Estimated by a model fitted to DFT

compound; theory; remark; ideal work of separation [J m-2]
Fm-3m Co(100) on I4/m Ta4N5(001); ML-estimated r2SCAN+rVV10; -; 2.5
Sr(111) on ZrSi(111) (FeB structure); ML-estimated r2SCAN+rVV10; this method has passed no lab check, and failed one on pairs that react; 1.56